Estimates from a network trained on simulations for real and hypothetical materials (not simulated directly):

According to ML-r2SCAN+rVV10 and HSE06, Mg(CH4N2Se)2(SeCN)2 [C2] has a low-frequency dielectric constant of 5.14. According to ML-r2SCAN+U, with HSE06's ε∞, SrLi4Co3SiO10 [C2] has a low-frequency dielectric constant of 12.3. According to ML-r2SCAN+U and HSE06, LuBO3 [Pnma] has a low-frequency dielectric constant of 11.2. According to ML-PBE0, Sr2Cl3F13 [P-1] has a low-frequency dielectric constant of 7.0. According to ML-r2SCAN+U and HSE06, In2Cr4O9 [P-3c1] has a low-frequency dielectric constant of 11.7. According to ML-r2SCAN+U and HSE06, HfTh2Fe3O9 [I-4] has a low-frequency dielectric constant of 29.5. According to ML-r2SCAN+rVV10, Na3Sr3Sb2P [P-62m] has a low-frequency dielectric constant of 15.2. At the ML-r2SCAN+U and HSE06 level, SrMgSi2O6 [C2/c] shows a low-frequency dielectric constant of 8.0. According to ML-r2SCAN and HSE06, ZnGaN2 [P4_32_12] has a low-frequency dielectric constant of 10.5. According to ML-r2SCAN, SrNiGeO5 [C2/c] has a low-frequency dielectric constant of 18.7. At the ML-r2SCAN level, YAuCl2O9 [Cmcm] shows a low-frequency dielectric constant of 6.7. At the ML-HSEsol level, ordered Mg0.5Cd0.5Se [Pna2_1] shows a low-frequency dielectric constant of 7.7. According to ML-r2SCANh, lithium rubidium sulfate [P2_1] has a low-frequency dielectric constant of 5.58. According to ML-r2SCAN, Y2S3 [R-3c] has a low-frequency dielectric constant of 14.7. According to ML-r2SCAN and r2SCAN+rVV10, RbGdHgTe3 [Cmcm] has a low-frequency dielectric constant of 14.3. According to ML-r2SCAN+U+rVV10 and HSE06, K2La2MnTl2Cl12 [Amm2] has a low-frequency dielectric constant of 9.3.